Estimates for ideal, clean interfaces

When P4/mmm CuAu(110) on Pm-3n W(111) is calculated with surrogate r2SCAN+rVV10, the interfacial work of separation is 4.25 J/m2.
When Sb2Te(0001) [P-3m1]/Pb(111) [Fm-3m] is calculated with surrogate r2SCAN+rVV10, the interfacial work of separation is 0.53 J/m2.
We ran surrogate r2SCAN+rVV10 on P3121 IrGe4(0001) on P63/mmc Be(0001) and found that its interfacial work of separation is 2.54 J/m2.
We ran surrogate r2SCAN+rVV10 on NaInS2(10-14) [R-3m]/BeS(100) [F-43m] and found that its interfacial work of separation is 0.7 J/m2.